At the ML model of a learned potential level, non-crystalline Te₁₂Se₈₈ shows a density of 4.33 g/cm³.
At the ML-DFT-r2SCAN level, ordered Mg₂NiGa₀.₅Al₀.₅ (space group P6̄m2, hexagonal) shows a formation energy of -0.24 eV per atom.
At the ML-DFT-r2SCAN level, YGe₆Sb₂Rh₅ (space group P2, monoclinic) shows an estimated band gap of 0.00 eV.
At the ML-DFT-HSE06 level, Nb_Hf in hafnium disulfide (HfS₂) (space group P6₃/mmc, hexagonal) (remark: further charges may be stable) shows a transition level above valence band (0/-1) of 1.59 eV.
According to ML-DFT-HSE06, the (001) face of Na₂CrMg₂O₄F₆·2H₂O (space group P2₁/c, monoclinic) (from the bulk band edges) has an ionization potential of 8.18 eV.
According to ML-DFT-r2SCAN, Ni24OsSi7 (space group Pm-3m) has a plasma frequency of 2.10 eV.
At the ML-DFT-r2SCAN level, Sm₂SbPt₂ (space group P4/mbm, tetragonal) shows a resistivity at 300 K of 44.4 μΩ cm.
According to ML-DFT-r2SCAN, ordered MgHf₀.₅Ti₀.₅ (space group P2₁/m, monoclinic) has a formation energy of 0.05 eV per atom.